1. InAs0.375P0.625/In0.4375Al0.5Ga0.0625As on GaAs(001): ML-HSE06 + spin-orbit coupling (remark: this method failed a lab check) E_c(second layer) - E_c(first layer) 0.47 eV
2. In0.125Ga0.875As–In0.375Al0.3125Ga0.3125As heterointerface on a (001) InP substrate: ML-HSE06 + spin-orbit coupling (remark: this method failed a lab check) E_c(second layer) - E_c(first layer) 0.22 eV
3. In0.0625Ga0.9375As0.625Sb0.375–In0.8125Ga0.1875P heterointerface on a (001) In0.625Al0.375As substrate: ML-HSE06 + spin-orbit coupling (remark: this method failed a lab check) E_c(second layer) - E_c(first layer) 0.06 eV
4. GaAs0.6875Sb0.3125–Al0.5625Ga0.4375As0.4375Sb0.5625 heterointerface on a (001) InP substrate: ML-HSE06 + spin-orbit coupling (remark: this method failed a lab check) E_c(second layer) - E_c(first layer) 0.69 eV
5. AlAs0.5625Sb0.4375–Al0.3125Ga0.6875Sb heterointerface on a (001) InP substrate: ML-HSE06 + spin-orbit coupling (remark: this method failed a lab check) E_c(second layer) - E_c(first layer) 0.14 eV
6. In0.1875Al0.8125As0.0625Sb0.9375–Hg0.25Zn0.75Te heterointerface on a (001) Al0.6875Ga0.3125Sb substrate: ML-HSE06 + spin-orbit coupling (remark: this method failed a lab check) E_c(second layer) - E_c(first layer) -0.42 eV
7. In0.75Al0.25As–In0.125Al0.8125Ga0.0625P heterointerface on a (001) Al0.8125Ga0.1875P substrate: ML-HSE06 + spin-orbit coupling (remark: this method failed a lab check) E_c(second layer) - E_c(first layer) 0.18 eV
8. GaP–Al0.375Ga0.625P heterointerface on a (001) GaAs substrate: ML-HSE06 + spin-orbit coupling (remark: this method failed a lab check) E_c(second layer) - E_c(first layer) -0.08 eV
9. In0.3125Al0.6875As/GaSb on InAs(001): ML-HSE06 + spin-orbit coupling (remark: this method failed a lab check) E_c(second layer) - E_c(first layer) 0.13 eV
10. Hg0.625Mg0.375Se/MgS0.4375Te0.5625 on GaAs0.125Sb0.875(110): ML-HSE06 + spin-orbit coupling (remark: this method failed a lab check) E_c(second layer) - E_c(first layer) 1.72 eV
11. In0.4375Al0.5625As–In0.25Al0.75As0.6875Sb0.3125 heterointerface on a (110) GaAs substrate: ML-HSE06 + spin-orbit coupling (remark: this method failed a lab check) E_c(second layer) - E_c(first layer) -0.08 eV
12. In0.75Ga0.25As0.75Sb0.25–In0.25Al0.75As0.125Sb0.875 heterointerface on a (001) InP substrate: ML-HSE06 + spin-orbit coupling (remark: this method failed a lab check) E_c(second layer) - E_c(first layer) 0.91 eV